Learned estimates of DFT results for known or invented materials (not simulated directly):

With ML-r2SCANh, of the electrons alone, at long wavelengths, we obtain for triclinic La6TaMnPt6O18 (P1, triclinic) a refractive index n of 2.54.

With ML-hybrid DFT (HSE06), we obtain for rhombohedral SrSc2TiO6 (R3, rhombohedral) a refractive index n of 2.04.

With ML-hybrid DFT (HSE06), we obtain for Ba2Fe2NiF12 (P-62m) a refractive index n of 1.566.

With ML-hybrid DFT (HSE06), we obtain for tetragonal CsZn4As3 (P4/mmm, tetragonal) a refractive index n of 3.05.

Calculations on monoclinic FeCr(MoO4)2 (P2_1/m, monoclinic) with ML-r2SCAN+U and HSE06 yield a refractive index n of 2.42.

Calculations on MgGaSeN (Pca21) with ML-DFT (r2SCAN) yield a refractive index n of 2.33.

With ML-r2SCAN+U and HSE06, we obtain for monoclinic NaCrU2O8 (P2/c, monoclinic) a refractive index n of 2.11.

With ML-DFT (r2SCAN), we obtain for tetragonal GaF3 (P4/mbm, tetragonal) a refractive index n of 1.461.

Calculations on PrInSO6 (Immm) with ML-hybrid DFT (HSE06) yield a refractive index n of 1.81.

Calculations on trigonal Rb3Sc(VO4)2 (P-3m1, trigonal) with ML-r2SCAN, of the electrons alone, at long wavelengths yield a refractive index n of 1.83.

With ML-hybrid DFT (HSE06), we obtain for triclinic NiAlO3 (P-1, triclinic) a refractive index n of 2.37.

Calculations on triclinic C16H14MnN6S4 (P-1, triclinic) with ML-r2SCAN+rVV10 and HSE06 yield a refractive index n of 1.78.

Calculations on cubic As13O20 (I23, cubic) with ML-hybrid DFT (HSE06) yield a refractive index n of 1.95.

Calculations on triclinic RbEuTh6P4N3O7 (P-1, triclinic) with ML-hybrid DFT (HSE06) yield a refractive index n of 2.52.

With ML-r2SCANh, of the electrons alone, at long wavelengths, we obtain for orthorhombic Ho3CuSiS7 (Pmma, orthorhombic) a refractive index n of 2.53.

With ML-r2SCAN+rVV10 and HSE06, we obtain for monoclinic PuCu2BrCl3O2 (C2/m, monoclinic) a refractive index n of 2.09.